Machine-learning estimates, not calculations

orthorhombic Si₂N₂O, migration of the Au interstitial, net charge 0 | ML-r2SCAN | migration barrier: 0.53 eV
4H-SiC, Ru substituting for C next to Zn substituting for Si | ML-HSE06 | binding energy (positive if they attract) (between neutral defects): 5.45 eV
HfZrO₄ (Pc), Be substituting for Hf next to the Cu interstitial, ordered arrangement of the alloy atoms | ML-estimated HSE06 (remark: shallow levels aren't counted) | transition level below conduction band (+1/0): 4.41 eV
diamond-cubic Ge, vacancy-assisted diffusion of substitutional K on Ge sites, singly negative | ML-estimated r2SCAN | migration barrier: 1.84 eV
θ-Al₂O₃, Na substituting for Al next to Sc substituting for Al | ML-HSE06 | binding energy (positive if they attract) (Na_Al(-2) + Sc_Al(0) → Na_Al–Sc_Al(-2)): 0.08 eV
zinc-blende ZnSe (F4̄3m), Sn substituting for Zn next to the F interstitial | ML-estimated HSE06 | binding energy (positive if they attract) (Sn_Zn(0) + F_i(-1) → Sn_Zn–F_i(-1)): 0.29 eV
wurtzite AlN (P63mc), Ta on Al's site next to W on Al's site | ML-estimated HSE06 | binding energy (positive if they attract) (Ta_Al(+1) + W_Al(+1) → Ta_Al–W_Al(+2)): 0.22 eV
diamond cubic Si, C interstitial next to the vanadium interstitial | surrogate HSE06 | binding energy (positive if they attract) (C_i(-1) + vanadium_i(0) → C_i–vanadium_i(-1)): 2.24 eV
2H-WS₂, O substituting for S next to the Cu interstitial | ML-predicted HSE06 | binding energy (positive if they attract) (O_S(0) + Cu_i(+1) → O_S–Cu_i(+1)): 0.16 eV
cubic Sc₂O₃ (Ia3̄), In substituting for Sc next to N substituting for O | ML-estimated HSE06 | binding energy (positive if they attract) (In_Sc(0) + N_O(0) → In_Sc–N_O(0)): 0.2 eV
zinc-blende GaP, Mg substituting for Ga next to Sc substituting for Ga | ML-estimated HSE06 | binding energy (positive if they attract) (Mg_Ga(-1) + Sc_Ga(0) → Mg_Ga–Sc_Ga(-1)): 0.01 eV
zinc-blende GaSb, vacancy-assisted diffusion of substitutional Sr on Ga sites, doubly positive | surrogate r2SCAN | migration barrier: 2.02 eV